Estimates for ideal, clean interfaces

ML-estimated r²SCAN+rVV10 gives cubic LuMg (100) on a cubic Fe (100) substrate a work of separation of 3.29 J/m^2.
ML-estimated r²SCAN+rVV10 gives Cmcm Pd3S(001) on Pnma IrSi(011) a work of separation of 2.6 J/m^2.
ML-estimated r²SCAN+rVV10 predicts that fcc Au (110) on an orthorhombic CaCl2 (110) substrate (remark: this method failed a lab check: work of separation) has a work of separation of 0.44 J/m^2.
ML-estimated r²SCAN+rVV10 gives Ibam SiSe2(110) on Immm Rb2PtS2(011) a work of separation of 0.26 J/m^2.
ML-estimated r²SCAN+rVV10 gives orthorhombic Y3Ge5 (001) on a tetragonal Mo3B2 (100) substrate a work of separation of 3.02 J/m^2.
ML-estimated r²SCAN+rVV10 predicts that P-3m1 Zr5Te6(11-20) on Fm-3m Cs2PbCl6(110) (remark: this method failed a lab check: work of separation) has a work of separation of 1.47 J/m^2.
ML-estimated r²SCAN+rVV10 gives B2 HoRh (110) on a spinel ZnAl2S4 (110) substrate (remark: this method failed a lab check: work of separation) a work of separation of 1.93 J/m^2.
ML-estimated r²SCAN+rVV10 gives I41/amd YSi2(001) on P4/nmm PrOI(001) (remark: this method failed a lab check: work of separation) a work of separation of 0.31 J/m^2.
ML-estimated r²SCAN+rVV10 gives P63/mmc Re(10-11) on P6/mmm HfB2(11-20) a work of separation of 5.29 J/m^2.
ML-estimated r²SCAN+rVV10 gives bcc Ra (110) on a cubic SrO (100) substrate (remark: this method failed a lab check: work of separation) a work of separation of 0.38 J/m^2.
ML-estimated r²SCAN+rVV10 predicts that zinc-blende BeTe (111)B on a cubic SrF2 (111) substrate has a work of separation of 0.69 J/m^2.
ML-estimated r²SCAN+rVV10 gives scheelite-type CaZnF4 (101) on an α-Ge3N4 (10-10) substrate a work of separation of 1.19 J/m^2.
ML-estimated r²SCAN+rVV10 predicts that trigonal Ti6O (10-10) on a rhombohedral Ba3Nb2O8 (0001) substrate (remark: this method failed a lab check: work of separation) has a work of separation of 1.47 J/m^2.
ML-estimated r²SCAN+rVV10 gives monoclinic Ni5Ge3 (110) on a cubic SrO (100) substrate (remark: this method failed a lab check: work of separation) a work of separation of 1.19 J/m^2.
ML-estimated r²SCAN+rVV10 gives tetragonal Nb5Se4 (110) on a cubic Ge (111) substrate (remark: this method failed a lab check: work of separation) a work of separation of 1.2 J/m^2.
ML-estimated r²SCAN+rVV10 gives antiperovskite Ti3InN (100) on a CsCl-type TbZn (111) substrate a work of separation of 2.81 J/m^2.
ML-estimated r²SCAN+rVV10 gives orthorhombic BaPd (111) on an antifluorite Rh2P (111) substrate a work of separation of 1.9 J/m^2.
ML-estimated r²SCAN+rVV10 gives orthorhombic Ni3B (001) on a zircon-type TbVO4 (110) substrate (remark: this method failed a lab check: work of separation) a work of separation of 1.6 J/m^2.
ML-estimated r²SCAN+rVV10 gives Fm-3m Pt(100) on R32 Ni3S2(10-11) a work of separation of 2.88 J/m^2.
ML-estimated r²SCAN+rVV10 predicts that Pm-3m Ni3Si(100) on P63/mmc Re(10-10) has a work of separation of 5.45 J/m^2.
ML-estimated r²SCAN+rVV10 predicts that tetragonal V5Si3 (100) on a cubic AuZn (110) substrate has a work of separation of 3.25 J/m^2.
ML-estimated r²SCAN+rVV10 gives tetragonal Ta2Se (001) on a rhombohedral Ga2O3 (10-11) substrate (remark: this method failed a lab check: work of separation) a work of separation of 0.57 J/m^2.
ML-estimated r²SCAN+rVV10 predicts that α-Pt2Si (101) on a monoclinic YTaO4 (010) substrate (remark: this method failed a lab check: work of separation) has a work of separation of 0.65 J/m^2.
ML-estimated r²SCAN+rVV10 predicts that P63/mmc Pm(0001) on P213 FeSi(100) (remark: this method failed a lab check: work of separation) has a work of separation of 3.51 J/m^2.
ML-estimated r²SCAN+rVV10 gives tetragonal RuIn3 (001) on a tetragonal Cu2CdSiTe4 (110) substrate a work of separation of 1.22 J/m^2.
ML-estimated r²SCAN+rVV10 gives rock-salt InTe (100) on a ZrSi2-type HfGe2 (010) substrate a work of separation of 1.1 J/m^2.
ML-estimated r²SCAN+rVV10 gives L21 Co2MnAl (100) on a tetragonal Mn3Ga (001) substrate a work of separation of 4.8 J/m^2.
ML-estimated r²SCAN+rVV10 predicts that cubic Nb3Ge (110) on a tetragonal MoO2 (001) substrate has a work of separation of 3.62 J/m^2.
ML-estimated r²SCAN+rVV10 gives hexagonal WC (10-10) on a marcasite-type CuSe2 (010) substrate a work of separation of 1.4 J/m^2.
ML-estimated r²SCAN+rVV10 predicts that rhombohedral KBrO3 (11-20) on a cubic Ge (100) substrate has a work of separation of 0.93 J/m^2.
ML-estimated r²SCAN+rVV10 predicts that rhombohedral Al2O3 (01-12) on a tetragonal Ag2BaGeS4 (110) substrate has a work of separation of 0.72 J/m^2.
ML-estimated r²SCAN+rVV10 gives orthorhombic Ti3B4 (001) on a fcc Cu (100) substrate a work of separation of 3.13 J/m^2.